Estimates for ideal, clean interfaces

estimated r²SCAN+rVV10 gives I4/mmm TiAl3(101) on Im-3m W(110) a work of interfacial separation of 4.3 J/m².
estimated r²SCAN+rVV10 gives a CuPd(110)/rock salt-structured KCl(110) stack (remark: this method failed a lab check: a work of adhesion's change between two substrates) a work of separation (WoS) of 0.6 J/m².
estimated r²SCAN+rVV10 predicts that the ScAl$_3$(100)/YbSi$_2$(11$\bar{2}$0) interface has a work of interfacial separation of 1.8 J/m².
estimated r²SCAN+rVV10 gives the RuS$_2$(100)/AgCuS(010) interface a work of interfacial separation of 1.2 J/m².
estimated r²SCAN+rVV10 gives the Nb$_3$S$_4$(10$\bar{1}$0)/HfSiS(001) interface a work of interfacial separation of 1.1 J/m².
estimated r²SCAN+rVV10 gives the NbC(100)/NaRhO$_2$(10$\bar{1}$4) interface (remark: this method failed a lab check: work of separation) a work of interfacial separation of 2.6 J/m².
estimated r²SCAN+rVV10 gives the Nb(111)/BaMg$_2$As$_2$(0001) interface (remark: this method failed a lab check: work of separation) a work of interfacial separation of 2.5 J/m².
estimated r²SCAN+rVV10 gives the YAg(100)/WC(11$\bar{2}$0) interface a work of interfacial separation of 3.8 J/m².